The following values are all machine-learning estimates of the named functional's results, rather than calculations or measurements. Some random noise has been added.

Method: ML-r2SCAN; property: segregation energy (dopant energy at the best interface site minus that inside the semiconductor); structure: a substitutional tin atom where TiSi meets Ge(111) (remark: an idealized interface); value: -0.2 eV.
Note on a cluster of one Be substituted next to a vacancy in Si-I after capturing silver at an interstitial site: interstitial binding energy (relative to the existing neutral cluster and a distant neutral interstitial, positive if bound) with ML-HSE06 is 4.5 eV.
At the ML-r²SCAN+rVV10 level, the work of separation for a film of V(110) on MgAl2O4(001) with an amount of oxygen equivalent to 0.79 ML at the interface (remark: this method failed a lab check: a work of adhesion's change between two substrates) is 0.7 J m⁻².
Entry for Mn on In's site next to interstitial Cu in zinc-blende InP (F-43m): ML-HSE06 E_b (> 0 is attractive) for neutral defects = about 0.9 eV.
In this work, the binding energy E_b (neutral pair from neutral constituents, isolated defects minus complex) for the Nb_i–Sb_Ge center in zinc-blende SiGe (ordered alloy structure) at the ML-HSE06 level is 0.7 eV.
The bulk-to-interface segregation energy that ML-r2SCAN assigns to the ZrSi2/Ge(111) heterointerface hosting an extra scandium atom between lattice sites (remark: an idealized interface) is -2.4 eV.
For a Ba–Mn defect pair (Ba$_{\mathrm{Si}}$–Mn$_{\mathrm{i}}$) in zinc blende silicon carbide, ML-HSE06 gives the pair binding energy (neutral pair from neutral constituents, positive if bound) as 2.9 eV.
For a system consisting of a film of W(110) on La2SiO5(-101) with oxygen at an areal density of 7.6 nm^-2 at the interface (remark: not checked against measurements), the ML-r2SCAN separation energy per unit area (after relaxation, impurity kept on the side that minimizes the energy) is 0.7 J m⁻².
In the ML-HSE06 description of C on Si's site next to interstitial Co in Si2N2O (Cmc21), the binding energy (energy released on pairing) for neutral pair from neutral constituents is 2.1 eV.
In ML-r2SCAN, the segregation energy associated with the Hf_i defect at the junction of a-PrYO3 and Ge(001) (remark: an idealized interface; a learned potential made the glass) is about -4.8 eV.
At the ML-HSE06 level, the E_bind (> 0 is attractive) for neutral pair from neutral constituents for the P_N–H_N complex in β-silicon nitride is 1.1 eV.
Entry for an overlayer of CuPd(110) on MgF2(101) with 1.3e15 atoms/cm² of zirconium at the buried interface (remark: not checked against measurements): ML-r2SCAN relaxed interfacial work of separation = about 1.1 J m⁻².
In the case of a Li–N defect pair (Li_Si–N_Si) in zinc-blende Si₀.₅Ge₀.₅ (F4̄3m, No. 216, ordered alloy structure), the E_bind for neutral defects (positive = bound) from ML-HSE06 is 1.04 eV.
Note that the ML-r²SCAN+rVV10 interfacial work of separation for the Rh(001)/Sc2O3(110) boundary decorated with hydrogen at a dose of 1.3e15 cm^-2 (remark: this method failed a lab check: a work of adhesion's change between two substrates) is about 1.16 J m⁻².
ML-HSE06 binding energy (positive if they attract) (between neutral defects) for a F_Ge-Mn_Si pair in zinc-blende SiGe (ordered alloy structure): about 2.36 eV.
